{"formula": "Pt3Sn(111) on HfO2(110) (polar orthorhombic hafnia structure)", "xc": "ML-r2SCAN+rVV10 with HSE06 band edges", "n-type Schottky barrier height [eV]": 3.27}
{"formula": "Pb(111) in contact with YAlO3(100) (orthorhombic perovskite structure)", "xc": "ML-r2SCAN+rVV10 with HSE06 band edges", "n-type Schottky barrier height [eV]": 3.14}
{"formula": "Co(0001) on LaInO3(001) (orthorhombic perovskite structure)", "xc": "ML-r2SCAN+rVV10 with HSE06 band edges", "n-type Schottky barrier height [eV]": 1.38}
{"formula": "Al3Sc(111) in contact with TiO2-terminated BaTiO3(001) (cubic perovskite structure)", "xc": "ML-r2SCAN+rVV10 with HSE06 band edges", "n-type Schottky barrier height [eV]": -0.09}
{"formula": "Al3Sc(111) on HfSiO4(100) (zircon structure)", "xc": "ML-r2SCAN+rVV10 with HSE06 band edges", "n-type Schottky barrier height [eV]": 2.20}
{"formula": "Tl(0001) in contact with Nb2O5(111) (B-type pentoxide structure)", "xc": "ML-r2SCAN+rVV10 with HSE06 band edges", "n-type Schottky barrier height [eV]": 0.50}
{"formula": "NiAl(110) in contact with ZrSiO4(101) (zircon structure)", "xc": "ML-r2SCAN+rVV10 with HSE06 band edges", "n-type Schottky barrier height [eV]": 2.48}
{"formula": "Ir(001) in contact with Li2O(111) (antifluorite structure)", "xc": "ML-r2SCAN+rVV10 with HSE06 band edges", "n-type Schottky barrier height [eV]": 4.44}
{"formula": "CuPd(110) in contact with LaOCl(001) (matlockite structure)", "xc": "ML-r2SCAN+rVV10 with HSE06 band edges", "n-type Schottky barrier height [eV]": 1.97}
{"formula": "CuPd(110) in contact with BaWO4(001) (scheelite structure)", "xc": "ML-r2SCAN+rVV10 with HSE06 band edges", "n-type Schottky barrier height [eV]": 2.40}
{"formula": "Co(0001) on MgWO4(−111) (wolframite structure)", "xc": "ML-r2SCAN+rVV10 with HSE06 band edges", "n-type Schottky barrier height [eV]": 0.96}
{"formula": "Ag(001) on La2SiO5(−101) (X1 oxyorthosilicate structure)", "xc": "ML-r2SCAN+rVV10 with HSE06 band edges", "n-type Schottky barrier height [eV]": 2.81}
{"formula": "Rh(111) on MgTiO3(10−14) (ilmenite structure)", "xc": "ML-r2SCAN+rVV10 with HSE06 band edges", "n-type Schottky barrier height [eV]": 1.54}
{"formula": "Al(111) in contact with KMgF3(110) (cubic perovskite structure)", "xc": "ML-r2SCAN+rVV10 with HSE06 band edges", "n-type Schottky barrier height [eV]": 2.50}
{"formula": "Ni(111) in contact with TiO2-terminated SrTiO3(001) (cubic perovskite structure)", "xc": "ML-r2SCAN+rVV10 with HSE06 band edges", "n-type Schottky barrier height [eV]": 0.40}
{"formula": "Au(111) in contact with Ca-terminated CaSnO3(010) (orthorhombic perovskite structure)", "xc": "ML-r2SCAN+rVV10 with HSE06 band edges", "n-type Schottky barrier height [eV]": 1.62}
{"formula": "Os(0001) in contact with ThO2(111) (fluorite structure)", "xc": "ML-r2SCAN+rVV10 with HSE06 band edges", "n-type Schottky barrier height [eV]": 2.70}
{"formula": "Pb(001) in contact with CeO2(111) (fluorite structure)", "xc": "ML-r2SCAN+rVV10 with HSE06 band edges", "n-type Schottky barrier height [eV]": 0.85}
{"formula": "TiN(001) in contact with Sr-terminated SrSnO3(010) (orthorhombic perovskite structure)", "xc": "ML-r2SCAN+rVV10 with HSE06 band edges", "n-type Schottky barrier height [eV]": -0.36}
{"formula": "Cr(110) on KBr(110) (rock salt structure)", "xc": "ML-r2SCAN+rVV10 with HSE06 band edges", "n-type Schottky barrier height [eV]": 1.34}
{"formula": "Cd(0001) in contact with Hf-terminated SrHfO3(010) (orthorhombic perovskite structure)", "xc": "ML-r2SCAN+rVV10 with HSE06 band edges", "n-type Schottky barrier height [eV]": 2.32}
{"formula": "CuAu(101) in contact with MgF2(110) (rutile structure)", "xc": "ML-r2SCAN+rVV10 with HSE06 band edges", "n-type Schottky barrier height [eV]": 3.19}
{"formula": "Cu(111) on ScPO4(100) (zircon structure)", "xc": "ML-r2SCAN+rVV10 with HSE06 band edges", "n-type Schottky barrier height [eV]": 2.10}
{"formula": "Nb(110) on SrMoO4(001) (scheelite structure)", "xc": "ML-r2SCAN+rVV10 with HSE06 band edges", "n-type Schottky barrier height [eV]": 0.68}
{"formula": "Os(0001) in contact with LaAlO3(10−14) (rhombohedral perovskite structure)", "xc": "ML-r2SCAN+rVV10 with HSE06 band edges", "n-type Schottky barrier height [eV]": 1.89}
{"formula": "Ti(0001) in contact with ZnWO4(010) (wolframite structure)", "xc": "ML-r2SCAN+rVV10 with HSE06 band edges", "n-type Schottky barrier height [eV]": 0.49}
{"formula": "Sc(0001) in contact with Sr2TiO4(001) (K2NiF4 structure)", "xc": "ML-r2SCAN+rVV10 with HSE06 band edges", "n-type Schottky barrier height [eV]": -0.28}
{"formula": "Cu3Au(111) on Hf-ended SrHfO3(010) (orthorhombic perovskite structure)", "xc": "ML-r2SCAN+rVV10 with HSE06 band edges", "n-type Schottky barrier height [eV]": 2.70}
{"formula": "Ru(0001) in contact with BeO(11−20) (wurtzite structure)", "xc": "ML-r2SCAN+rVV10 with HSE06 band edges", "n-type Schottky barrier height [eV]": 5.32}
{"formula": "Cu3Au(111) on LaScO3(001) (orthorhombic perovskite structure)", "xc": "ML-r2SCAN+rVV10 with HSE06 band edges", "n-type Schottky barrier height [eV]": 2.68}
{"formula": "Pd(001) in contact with LiTaO3(11−20) (lithium niobate structure)", "xc": "ML-r2SCAN+rVV10 with HSE06 band edges", "n-type Schottky barrier height [eV]": 1.93}
{"formula": "Tl(0001) in contact with CaF2(111) (fluorite structure)", "xc": "ML-r2SCAN+rVV10 with HSE06 band edges", "n-type Schottky barrier height [eV]": 3.21}